# Estimates from a network trained on simulations for known or invented materials (not calculations)

Calculations on F₁₃INa₃NiTl [C222₁] with ML-r2SCAN+U yield a pressure derivative of the band gap of -29 meV/GPa.
With ML-r2SCAN meta-GGA, we obtain for Ca₃Rh₂Ru₃Zn₂ [R3̄c] an ε_2^inter(1.25 eV) of 35.5.
With ML-r2SCAN and HSE06, we obtain for Au₄Hf₃O₁₂ [P1̄] an absolute infrared intensity of the most intense band of 2677 km/mol.
With ML-r2SCAN meta-GGA, we obtain for AgPdV₃ [I4mm] a dip position in the reflection spectrum of 505 nm.
Calculations on NiSiY₂ [Amm2] with ML-r2SCAN meta-GGA yield an average sound velocity of 3.12 km s⁻¹.
Calculations on HfCoPt6 [P1] with ML-r2SCAN meta-GGA yield a cohesion energy of 6.25 eV per atom.
With ML-r2SCAN meta-GGA, we obtain for AlCaOP [Pca2₁] a max. e31,f (clamped film) of 0.63 C/m2.
Calculations on Au at the S position in B₄CaS₇ [Pmn2₁] with ML-HSE06 hybrid DFT (remark: further charges may be stable) yield an E_c − ε(0/1-) of 2.11 eV.
Calculations on HIn₂Ru₃Zn₂ [P3̄m1] with ML-r2SCAN meta-GGA yield a 33 component of the elastic stiffness tensor in Voigt notation of 237 GPa.
With ML-r2SCAN meta-GGA, we obtain for Co₁₂Ge₇La₂ [P6̄] an average sound velocity of 3.12 km s⁻¹.
Calculations on Ca₃Hf₅Rh₅Sr₅Ti₂ [P2/c] with ML-r2SCAN meta-GGA yield a 12 component of the elastic stiffness tensor in Voigt notation of 29 GPa.
Calculations on GeMnPt₂ [P3m1] with ML-r2SCAN meta-GGA yield a vibrational free energy at 200 K of -7.9 meV/atom.
With ML-r2SCAN meta-GGA, we obtain for AlRh₅Sc₆ [Immm] an ε_2^inter(1 eV) of 41.2.
Calculations on IrTaTi₂ [P4₂/mmc] with ML-r2SCAN meta-GGA yield a transverse acoustic velocity of 2.57 km s⁻¹.
Calculations on CaNi₃Tm [P3̄m1] with ML-r2SCAN+rVV10 (remark: 4f moments left out) yield a maximum atomic magnetic moment μ_max of 0.198 Bohr magnetons.
With ML-r2SCAN+U, we obtain for Li2ReB6O12 [R-3] an estimated volumetric deformation potential of the energy gap of 0.50 eV.